# Values estimated by a neural network for materials that may not exist (not first-principles results)

When orthorhombic Zr2Rh3Ga5 (space group Cmc21) is calculated with ML-r2SCAN, the predicted band gap Eg is 0.00 eV.

We ran ML-r2SCAN+rVV10 on Y2TiSbTe2 (space group P6/mmm) and found that its predicted band gap Eg is 0.00 eV.